Values estimated by a neural network for real and hypothetical materials (not calculations)

Formula & Functional & Remark & Ideal work of separation [J/m2] \\
\hline
YSe(100) on top of Al(111) & ML-r²SCAN+rVV10 & this method failed a lab check & 1.20 \\
YZn(110) on top of Si(100), coincidence cell 2 & ML-r²SCAN+rVV10 & this method failed a lab check & 2.55 \\
R-3c ScBO3(10-11) on Cmc21 HfGeTe4(010) & ML-r²SCAN+rVV10 & this method failed a lab check & 0.30 \\
Ag(111) on top of AlGaN2(110) [wurtzite (10-10)], coincidence cell 3 & ML-r²SCAN+rVV10 & this method failed a lab check & 1.32 \\